Surrogate-model predictions for real and hypothetical materials:

La2Sc3V3Zn2 [R3m], (11-20) surface / ML-RPBE / Ead of H using RPBE -0.88 eV
Cu3SbSe4 [I-42m, #121], (1 1 0) surface / an ML model of the study of adsorption in HSE06 (starting from r2SCAN's structures) / ΔE_H* (HSE06) -0.18 eV
Th2Sc2C3 [C2/m, #12], (3 1 -1) surface / ML-RPBE / Ead of H using RPBE -0.91 eV
Cu2SnOSe2 [Imm2, #44], (1 0 1) surface / ML-RPBE / Ead of O using RPBE 1.92 eV
Ca2Ti2O3 [C2/m, #12], (3 1 -1) surface / an ML model of the study of adsorption in HSE06+D4 (starting from r2SCAN's structures) / H adsorption energy (HSE06+D4) -1.00 eV
FeMgSb6 [C2/m, #12], (1 0 -1) surface / an ML model of the study of adsorption in HSE06 (starting from r2SCAN+rVV10's structures) / HSE06 adsorption energy of CO -1.16 eV
iron monocarbide (FeC) [P-6m2, #187], (11-21) surface / ML-RPBE / CH3 adsorption energy using the revised PBE functional of Hammer, Hansen and Nørskov 0.35 eV
YNiLuS [P4/nmm], (001) surface / ML-r²SCAN / E_ads(H) from r2SCAN -0.30 eV
ZnAl4P4Te [R3m], (11-23) surface / an ML model of the study of adsorption in HSE06+D4 (starting from r2SCAN+rVV10's structures) / S adsorption energy (HSE06+D4) -0.70 eV
HfPtSi [Pnma], (210) surface / ML-r²SCAN / E_ads(C) from r2SCAN 2.37 eV
Ba2Rb4Co6I3 [P-6m2], (0001) surface / ML-r²SCAN / E_ads(Cl) from r2SCAN -2.06 eV
cadmium metagermanate (CdGeO3) [R-3, #148], (01-12) surface / ML-RPBE / Ead of H using RPBE -0.18 eV
BaLaNi4 [Pmmm, #47], (1 0 2) surface / an ML model of the study of adsorption in HSE06 (starting from r2SCAN's structures) / HSE06 adsorption energy of COOH -2.22 eV
Pr3Th4N7 [R3], (0001) surface / ML-RPBE / Ead of H using RPBE -0.83 eV
Ti9Pb6O10 [R3, #146], (2-1-13) surface / ML-RPBE / Ead of H using RPBE -0.35 eV
Ba8Pt4Au [Cm], (001) surface / an ML model of the study of adsorption in HSE06 (starting from r2SCAN's structures) / HSE06 adsorption energy of HCOO -2.99 eV
Y13Co2 [C2/m, #12], (0 0 1) surface / ML-r²SCAN / E_ads(H) from r2SCAN -1.20 eV
Mg8Ni7RuRh8In8 [I-4m2], (112) surface / ML-RPBE / Ead of N using RPBE -0.80 eV
TaCoSn [P3m1], (11-21) surface / ML-r²SCAN / r2SCAN Ead(NH3) -1.46 eV
ScBe2B12 [P4/mmm], (101) surface / ML-BEEF-vdW, on RPBE's structures / adsorption energy ΔE_H calculated with the BEEF-vdW functional -0.80 eV
Sc18Si6Ge3Bi4Pt2 [Cmmm, #65], (1 1 1) surface / ML-RPBE / COOH adsorption energy using the revised PBE functional of Hammer, Hansen and Nørskov -1.97 eV
VFe2 [I4/mmm, #139], (1 0 7) surface / ML-RPBE / Ead of O using RPBE -1.76 eV
Ti2Sn2O7 [C2/m, #12], (1 1 0) surface / an ML model of the study of adsorption in HSE06 (starting from r2SCAN's structures) / HSE06 adsorption energy of CO -0.30 eV
Sr8Pd5Au [I-4, #82], (1 0 0) surface / ML-RPBE / Ead of H using RPBE -0.34 eV
TiCo5C3 [C2/m, #12], (1 0 -1) surface / ML-r²SCAN / E_ads(O) from r2SCAN -0.99 eV
HfFeAl4 [Pmma, #51], (0 0 1) surface / ML-BEEF-vdW, on RPBE's structures / adsorption energy ΔE_H calculated with the BEEF-vdW functional -0.51 eV
Sr4Ge7Ir7Pd [P4/mbm, #127], (2 0 1) surface / ML-RPBE / Ead of O using RPBE -0.16 eV
La8Ag2Ga [C2/m], (131) surface / ML-RPBE / Ead of H using RPBE -0.78 eV
Co2TiSc [Pmmn], (100) surface / ML-RPBE / Ead of N using RPBE -1.83 eV
PdCu9Rh2 [I41/amd, #141], (2 1 0) surface / ML-BEEF-vdW, on RPBE's structures / adsorption energy ΔE_N calculated with the BEEF-vdW functional 0.50 eV
TaNi6Zn [Fm-3m, #225], (1 1 1) surface / ML-RPBE / Ead of N using RPBE -0.28 eV
fcc gallium, (1 1 1) surface / ML-RPBE / Ead of H using RPBE 0.45 eV